Crystal & Space group & Case & Functional & Remark & Result \\
\hline
KNbO3/Y0.5La0.5ScO3, pseudomorphic on YLu0.5Al0.5O3(001) & - & - & an ML model of a dielectric-dependent hybrid + spin-orbit coupling & this method failed a lab check & conduction band step from the first layer to the second layer 3.47 eV \\
NaH10RhC16O6 & C2 & - & ML-HSE06 & - & estimated band gap 3.34 eV \\
(Ba,In)Ox-inserted amorphous SiO2/HfO2 (inserted cations: 50% Ba, 50% In) & - & - & ML-r²SCAN & a learned potential made the glass; this method failed a lab check; the HfO2 is largely crystalline & threshold-voltage change (ΔVTH) -0.909 V \\
As3BiSe10Si2 & R3m, No. 160 & Cr dopant on a Si site & ML-r2SCAN+rVV10 with HSE06 band edges & further charges may be stable & ε(0/+1) − Ev 0.13 eV \\